Values estimated by a neural network:

With ML-r2SCAN with HSE06 band edges, we obtain for a substitutional fluorine impurity at the oxygen site in Au₃O₆Sc (space group P1̄) (remark: further charges may be stable) an acceptor ionization energy (0/−) of 2.2 eV.
Calculations on a substitutional vanadium impurity at the copper site in Al₃As₇Cu₃Na₇Sr (space group Ibam) with ML-r2SCAN with HSE06 band edges (remark: further charges may be stable) yield an acceptor ionization energy (0/−) of 1.2 eV.
Calculations on interstitial O in K2CaMgP2O8 (space group P-1) with ML-r2SCAN with HSE06 band edges (remark: further charges may be stable) yield an acceptor ionization energy (0/−) of 3.2 eV.
Calculations on Ni on Mg's site in SrMgGe (space group Pnma) with ML-HSE (remark: further charges may be stable) yield an acceptor ionization energy (0/−) of 0.1 eV.
Calculations on a substitutional potassium impurity at the barium site in BaO₁₇Si₅Y₄ (space group P2₁/m) with ML-HSE (remark: further charges may be stable) yield an acceptor ionization energy (0/−) of 0.7 eV.
With ML-HSE, we obtain for Al on Sn's site in Cu2ZnSnSeS3 (space group P1) (remark: further charges may be stable) an acceptor ionization energy (0/−) of 0.1 eV.
With ML-DD-RSH-CAM, we obtain for a substitutional nitrogen impurity at the oxygen site in Ba₆Nb₄O₁₈Sn (space group R3̄m) (remark: further charges may be stable) an acceptor ionization energy (0/−) of 2.6 eV.
With ML-r2SCAN with HSE06 band edges, we obtain for a selenium-on-scandium antisite in Li₆O₁₉S₃Sc₂Se₂ (space group C2/c) (remark: further charges may be stable) an acceptor ionization energy (0/−) of 3.4 eV.